Machine-learning estimates, not calculations

Calculations on Be on Al's site next to Sn on Al's site in wurtzite AlN (P63mc) with estimated HSE (remark: shallow levels aren't counted) yield a (0/2−) charge transition level above the VBM of 4.96 eV. Calculations on substitutional Pt next to a vanadium interstitial in Si with surrogate HSE (remark: shallow levels aren't counted) yield a (2+/1+) charge transition level above the VBM of 0.04 eV. Calculations on Al on Zr's site next to Na on Zr's site in monoclinic ZrO2 (P21/c) with surrogate HSE (remark: shallow levels aren't counted) yield a (2−/4−) charge transition level above the VBM of 2.17 eV. Calculations on the Al$_\text{Hf}$-B$_\text{Hf}$ associate in baddeleyite-type HfO$_2$ with surrogate HSE (remark: shallow levels aren't counted) yield a (2+/1+) charge transition level above the VBM of 0.54 eV.